1. trigonal Bi2AgCa6 (No. 162): ML-r²SCAN+rVV10 g(EF) 0.318 per eV per atom
2. triclinic C10H11NbO4S (No. 2): ML-r²SCAN+rVV10 density-of-states mass of conduction electrons 7.9 m₀
3. rhombohedral Pu3ULi4S8 (No. 166): ML-r²SCAN density of states at the Fermi energy including spin-orbit interaction 0.384 per eV per atom
4. triclinic LuYO2F2 (No. 2), Hf_Lu defect: ML-HSE (remark: further charges may be stable) transition level ε(0/+) measured down from the CBM 0.97 eV
5. orthorhombic MoSnSr2S6 (No. 40): ML-r²SCAN shifted to the HSE06 gap energy at which direct absorption first reaches 10 per micrometre 1.92 eV
6. CF2 (P212121), (001) surface, from the bulk band edges: ML-r²SCAN+rVV10 CBM depth below vacuum 2.17 eV
7. trigonal Al4Zr (No. 164): ML-r²SCAN product of resistivity and electron mean free path along the most favourable axis 12.4 ×10⁻¹⁶ Ω m²
8. trigonal RuRhLaO6 (No. 149): ML-r²SCAN volume per atom 13.4 Å^3/atom
9. tetragonal Ta3SiNi2Sn2C2 (No. 123): ML-r²SCAN largest principal plasma frequency 4.09 eV
10. orthorhombic Pt2Mg2BaO7 (No. 44): ML-r²SCAN shifted to the HSE06 gap birefringence (λ = 589 nm) 0.168
11. rhombohedral SnCoF6 (No. 166): ML-HSE birefringence 0.012
12. Y2RhTe (R-3m): ML-r²SCAN+rVV10 interband ε2 at 2 eV 10.2